Estimates for ideal, clean interfaces

BaSrTi$_{2}$O$_{6}$(100) [perovskite (110)] on LaFeO$_{3}$(100)
functional: surrogate r2SCAN+rVV10
interfacial work of separation: 2.9 J m-2

Pd(001)/LiAlO$_{2}$(100) (γ-LiAlO2 structure) interface
functional: surrogate r2SCAN+rVV10
remark: this method failed a lab check: a work of adhesion's change between two substrates
interfacial work of separation: 0.8 J m-2

TaB(111) on NbPd$_{3}$(101)
functional: surrogate r2SCAN+rVV10
interfacial work of separation: 4.8 J m-2

Pm-3m HoTl(110) on Fmmm Rb2P3(111)
functional: surrogate r2SCAN+rVV10
remark: this method failed a lab check: work of separation
interfacial work of separation: 1 J m-2

YZn(110) on Mo$_{3}$Ge(100)
functional: surrogate r2SCAN+rVV10
interfacial work of separation: 3.2 J m-2

Tm(10-10) on tetragonal ZrO$_{2}$(100)
functional: surrogate r2SCAN+rVV10
remark: this method failed a lab check: work of separation
interfacial work of separation: 2.1 J m-2

Nb$_{6}$C$_{5}$(11-1) on PtSi(100)
functional: surrogate r2SCAN+rVV10
interfacial work of separation: 3.5 J m-2

AlSb(110) on BeO(11-20)
functional: surrogate r2SCAN+rVV10
interfacial work of separation: 0.2 J m-2

ErMg(110) on LaRh$_{2}$(110)
functional: surrogate r2SCAN+rVV10
interfacial work of separation: 3.2 J m-2

Ta$_{3}$AlC$_{2}$(0001) on BaF$_{2}$(111)
functional: surrogate r2SCAN+rVV10
remark: this method failed a lab check: work of separation
interfacial work of separation: 0.8 J m-2

LiPd(10-11) on CaZnF$_{4}$(101)
functional: surrogate r2SCAN+rVV10
remark: this method failed a lab check: work of separation
interfacial work of separation: 2 J m-2

Fm-3m NdTe(100) on P4/nmm LaCuOS(001)
functional: surrogate r2SCAN+rVV10
remark: this method failed a lab check: work of separation
interfacial work of separation: 1.3 J m-2

Ag$_{2}$F(01-11) on KErS$_{2}$(10-14)
functional: surrogate r2SCAN+rVV10
remark: this method failed a lab check: work of separation
interfacial work of separation: 0.9 J m-2

Fddd RuGa2(010) on F-43m CuI(111)B
functional: surrogate r2SCAN+rVV10
interfacial work of separation: 0.8 J m-2

Pm-3m LuPd(110) on P-421m AgYTe2(100)
functional: surrogate r2SCAN+rVV10
remark: this method failed a lab check: work of separation
interfacial work of separation: 1.4 J m-2

PtSe$_{2}$(0001) on LaCd(100)
functional: surrogate r2SCAN+rVV10
interfacial work of separation: 2.4 J m-2